Ba7Ga4Ni11Pd14Pt3 (P-62m) by ML-r²SCAN => hyperbolic bandwidth 0.00 eV
tetragonal barium silver sulfide (BaAg2S2) (I4/mmm) by ML-r²SCAN => vibrational Helmholtz free energy at 200 K -16 meV per atom
hexagonal ScZnGa intermetallic (P6_3/mmc) by ML-r²SCAN => DOS(EF) 0.51 per eV per atom
SAsSe3 (R-3) by ML-r2SCAN+rVV10 and r2SCAN => average ħω_LO 20 meV
monoclinic calcium hafnium oxide (Ca4Hf4O11) (Pm) by ML-r²SCAN => largest longitudinal piezoelectric charge coefficient 5 pC/N
Zr4ScSi6NiRh3 (C2/m) by ML-r²SCAN => lowest plasmon energy 19 eV
trigonal Y12ZrZn3InCu6 (P3m1) by ML-r²SCAN => product of bulk resistivity and mean free path (ρ0λ) along the optimal axis 28 ×10⁻¹⁶ Ω m²
rhombohedral CoPt4 intermetallic (R-3m) by ML-r²SCAN => log-log slope of magnetic moment versus volume 0.7
C2/m NbAs2(001)/Fm-3m DyH2(111) by ML-r2SCAN+rVV10 => shortest interatomic distance across the interface 2.0 Å
trigonal HgAsP (P3m1) by ML-r2SCAN+rVV10 => ratio of bulk to shear moduli (K/G) 2.2
monoclinic bismuth silver telluride (BiAgTe2) (P2_1/c), at 300 K by ML-r2SCAN+rVV10 => median heat-carrier lifetime 11 ps
monoclinic yttrium aluminum telluride (YAlTe2) (P2/m) by ML-r2SCAN+rVV10 => θD 230 K
hexagonal hafnium indium zinc carbide (Hf4InZnC2) (P-6m2) by ML-r²SCAN => speed of sound (transverse waves) 2.7 km/s
ZrV3O9 (Cc) by ML-HSE => double refraction 0.07
orthorhombic LaSi3N5 (P2_12_12_1) by ML-r2SCAN shifted to the HSE06 gap => Abbe no. 35
monoclinic AgGeSbO5 (C2/c) by ML-r²SCAN => elastic stiffness constant C12 83 GPa
Ca2Ir5AlS2 (P4/mbm) by ML-r²SCAN => ⟨ε2^inter⟩ (800–2500 nm) 28
monoclinic Sr2PtSn2 intermetallic (C2/m) by ML-r²SCAN => imaginary permittivity ε″ at 633 nm 14
monoclinic SrGeTe2 (Pm) by ML-r²SCAN => vibrational Helmholtz free energy at 298 K -62 meV per atom
trigonal MgMn2In4PdO12 (P3m1), at 300 K by ML-r2SCAN+U => lattice thermal conductivity at a grain size of 100 nm 4.2 W/mK
monoclinic Ge4As3Se2 (Cc), at 300 K by ML-r2SCAN+rVV10 => median heat-carrier lifetime 21 ps
V21GaAg4Pt14Rh21 (Pmmm) by ML-r²SCAN => elastic stiffness constant C12 172 GPa
monoclinic Ga2OF4 (P2_1/c) by ML-r²SCAN => mean atomic volume 11 Å³ per atom
RbSrVSe4 (P21/m), at 300 K by ML-r2SCAN+rVV10 => Cv-weighted anharmonic phonon linewidth as % of frequency 5.1